Values estimated by a neural network:

When Pt₃Au in contact with a-SiO₂ is calculated with ML-DFT-r2SCAN (remark: a learned potential made the glass; this method failed a lab check), the effective work function (EWF) is 5.07 eV.

We ran ML-DFT-r2SCAN on Ir₃Cd in contact with a-HfO₂ (remark: a learned potential made the glass; this method failed a lab check) and found that its effective work function (EWF) is 4.22 eV.

We ran ML-DFT-r2SCAN on PbSi₃ in contact with a-Al₂O₃ (remark: a learned potential made the glass; this method failed a lab check) and found that its effective work function (EWF) is 4.26 eV.

We ran ML-DFT-r2SCAN on largely disordered LaRe in contact with a-HfSiO₄ (remark: a learned potential made the glass; this method failed a lab check) and found that its effective work function (EWF) is 3.60 eV.

We ran ML-DFT-r2SCAN on crystalline NbTaN₂ in contact with a-HfO₂ (remark: a learned potential made the glass; this method failed a lab check) and found that its effective work function (EWF) is 4.49 eV.

When crystalline Nb₃TiN₄ in contact with a-HfO₂, with 4.5 O/nm² at the interface is calculated with ML-DFT-r2SCAN (remark: a learned potential made the glass; this method failed a lab check), the effective work function (EWF) is 4.93 eV.

We ran ML-DFT-r2SCAN on Sc₃Os in contact with a-SiO₂ (remark: a learned potential made the glass; this method failed a lab check) and found that its effective work function (EWF) is 3.28 eV.

We ran ML-DFT-r2SCAN on Ir₃In in contact with a-ZrO₂ (remark: a learned potential made the glass; this method failed a lab check) and found that its effective work function (EWF) is 4.38 eV.

When Cu₃Hf in contact with a-SiO₂ is calculated with ML-DFT-r2SCAN (remark: a learned potential made the glass; this method failed a lab check), the effective work function (EWF) is 4.00 eV.

We ran ML-DFT-r2SCAN on Ca3Ti on amorphous HfSiO4 with 2 O/nm² between them (remark: a learned potential made the glass; this method failed a lab check) and found that its effective work function (EWF) is 3.71 eV.

We ran ML-DFT-r2SCAN on BiV on amorphous HfO2 (remark: a learned potential made the glass; this method failed a lab check) and found that its effective work function (EWF) is 4.20 eV.

We ran ML-DFT-r2SCAN on Mg3Zr on amorphous HfO2 (remark: a learned potential made the glass; this method failed a lab check) and found that its effective work function (EWF) is 3.28 eV.

We ran ML-DFT-r2SCAN on crystalline LaTa in contact with a-HfO₂ (remark: a learned potential made the glass; this method failed a lab check) and found that its effective work function (EWF) is 3.37 eV.

We ran ML-DFT-r2SCAN on Al₃Pt in contact with a-SiO₂ (remark: a learned potential made the glass; this method failed a lab check) and found that its effective work function (EWF) is 3.94 eV.

We ran ML-DFT-r2SCAN on largely disordered Hf₃Ba in contact with a-ZrO₂, with 7 O/nm² at the interface (remark: a learned potential made the glass; this method failed a lab check) and found that its effective work function (EWF) is 3.40 eV.

When IrZn in contact with a-Al₂O₃ is calculated with ML-DFT-r2SCAN (remark: a learned potential made the glass; this method failed a lab check), the effective work function (EWF) is 4.07 eV.

When HfPt on amorphous SiO2 is calculated with ML-DFT-r2SCAN (remark: a learned potential made the glass; this method failed a lab check), the effective work function (EWF) is 3.87 eV.

When crystalline WAlN₂ in contact with a-HfSiO₄ is calculated with ML-DFT-r2SCAN (remark: a learned potential made the glass; this method failed a lab check), the effective work function (EWF) is 4.30 eV.

We ran ML-DFT-r2SCAN on Hf₃Cr in contact with a-HfSiO₄ (remark: a learned potential made the glass; this method failed a lab check) and found that its effective work function (EWF) is 3.90 eV.

When Y₃Cd in contact with a-SiO₂ is calculated with ML-DFT-r2SCAN (remark: a learned potential made the glass; this method failed a lab check), the effective work function (EWF) is 3.28 eV.

We ran ML-DFT-r2SCAN on Pb3Sn on amorphous ZrO2 with 7 O/nm² between them (remark: a learned potential made the glass; this method failed a lab check) and found that its effective work function (EWF) is 4.78 eV.

We ran ML-DFT-r2SCAN on Pb₃Sc in contact with a-SiO₂ (remark: a learned potential made the glass; this method failed a lab check) and found that its effective work function (EWF) is 3.91 eV.

We ran ML-DFT-r2SCAN on largely disordered Al₃Be in contact with a-ZrO₂ (remark: a learned potential made the glass; this method failed a lab check) and found that its effective work function (EWF) is 3.66 eV.